Surrogate-model predictions

surrogate r2SCAN+rVV10 predicts that a ScGe2 (010) (Cmcm)/AlGaAs2 (100) (P-4m2) [zincblende (110)] junction (remark: this method failed a lab check: work of separation) has a work of separation of 1.53 J/m².
surrogate r2SCAN+rVV10 gives a MgSe (100) (Fm-3m)/SrMoO4 (001) (I4_1/a) junction a work of separation of 0.99 J/m².
surrogate r2SCAN+rVV10 predicts that a PtTe2 (0001) (P-3m1)/VIr3 (111) (Pm-3m) junction has a work of separation of 1.97 J/m².
surrogate r2SCAN+rVV10 gives a HfN (100) (Fm-3m)/SrPd5 (0001) (P6/mmm) junction a work of separation of 3.42 J/m².
surrogate r2SCAN+rVV10 gives a ZrTe (10-11) (P-6m2)/MoC (10-10) (P-6m2) junction a work of separation of 3.24 J/m².
surrogate r2SCAN+rVV10 gives Pnma SrNbO3(100) on P63/mmc Ti2AlN(0001) a work of separation of 3.1 J/m².
surrogate r2SCAN+rVV10 gives Fm-3m Pt(100) on Pmmn TaNi3(010) a work of separation of 5.28 J/m².
surrogate r2SCAN+rVV10 predicts that a Cs (110) (Im-3m)/MoP (10-11) (P-6m2) junction has a work of separation of 1.06 J/m².
surrogate r2SCAN+rVV10 predicts that Pmmn RuB2(110) on Cmcm KCuO2(110) (remark: this method failed a lab check: work of separation) has a work of separation of 1.2 J/m².
surrogate r2SCAN+rVV10 gives a PtSi (011) (Pnma)/NbIr (101) (P4/mmm) junction a work of separation of 3.4 J/m².
surrogate r2SCAN+rVV10 gives an YSi2 (11-20) (P6/mmm)/LaH2 (111) (Fm-3m) junction a work of separation of 1.9 J/m².
surrogate r2SCAN+rVV10 gives an AgIn5Se8 (001) (P-42m)/Te (10-10) (P3_121) junction a work of separation of 0.26 J/m².
surrogate r2SCAN+rVV10 gives Pm-3m TmAu(110) on Pnma PtGe(001) a work of separation of 2.74 J/m².
surrogate r2SCAN+rVV10 predicts that Ca(001) on Mo2N(101) (anti-anatase structure) (remark: this method has passed no lab check, and failed one on pairs that react) has a work of separation of 2.61 J/m².
surrogate r2SCAN+rVV10 predicts that a SrPd2 (100) (Fd-3m)/Fe3Al (100) (Fm-3m) junction has a work of separation of 3.15 J/m².
surrogate r2SCAN+rVV10 gives an In (110) (I4/mmm)/Ni3C (01-12) (R-3c) junction a work of separation of 3.07 J/m².
surrogate r2SCAN+rVV10 predicts that I41/amd TiO2(112) on Fd-3m La2Sn2O7(100) has a work of separation of 1.74 J/m².
surrogate r2SCAN+rVV10 gives a Nb3B2 (111) (P4/mbm)/IrO2 (101) (P4_2/mnm) junction a work of separation of 5.03 J/m².
surrogate r2SCAN+rVV10 predicts that a Ti3O (10-10) (P-31c)/Pb (100) (Fm-3m) junction has a work of separation of 2.3 J/m².
surrogate r2SCAN+rVV10 predicts that the Sr (001)–aluminium diboride-structured ScB2 (10−11) interface (remark: this method has passed no lab check, and failed one on pairs that react) has a work of separation of 1.62 J/m².
surrogate r2SCAN+rVV10 predicts that a MnPt (101) (P4/mmm)/Ta2N (11-2-1) (P-31m) junction has a work of separation of 3.79 J/m².
surrogate r2SCAN+rVV10 gives a Pd (111) (Fm-3m)/ScB2 (11-20) (P6/mmm) junction a work of separation of 4.72 J/m².
surrogate r2SCAN+rVV10 gives a V2C (110) (Pbcn)/ZrO2 (100) (Pca2_1) junction (remark: this method failed a lab check: work of separation) a work of separation of 2.81 J/m².
surrogate r2SCAN+rVV10 gives a Zr2Si (001) (I4/mcm)/ZnGeAs2 (110) (I-42d) junction (remark: this method failed a lab check: work of separation) a work of separation of 2.96 J/m².
surrogate r2SCAN+rVV10 predicts that P63/mmc Er(0001) on P4/nmm LaCuOSe(101) (remark: this method failed a lab check: work of separation) has a work of separation of 2.2 J/m².
surrogate r2SCAN+rVV10 predicts that an YbSi2 (10-11) (P6/mmm)/Ti2AlC (0001) (P6_3/mmc) junction has a work of separation of 3.55 J/m².
surrogate r2SCAN+rVV10 predicts that a LaH2 (110) (Fm-3m)/Hf5Ge3 (10-10) (P6_3/mcm) junction has a work of separation of 1.96 J/m².
surrogate r2SCAN+rVV10 gives a PtCoO2 (01-12) (R-3m)/CaSnF6 (01-12) (R-3) junction (remark: this method failed a lab check: work of separation) a work of separation of 0.65 J/m².
surrogate r2SCAN+rVV10 gives a Ca (111) (Fm-3m)/CaI2 (0001) (P-3m1) junction (remark: this method failed a lab check: work of separation) a work of separation of 0.19 J/m².
surrogate r2SCAN+rVV10 gives a NbB (010) (Cmcm)/CaBr2 (110) (Pnnm) junction (remark: this method failed a lab check: work of separation) a work of separation of 0.7 J/m².
surrogate r2SCAN+rVV10 predicts that an AlB2 (0001) (P6/mmm)/NbN (10-11) (P-6m2) junction has a work of separation of 4.12 J/m².
surrogate r2SCAN+rVV10 gives a Ni3Sn4 (100) (C2/m)/Nb2C (100) (Pnma) junction a work of separation of 4.14 J/m².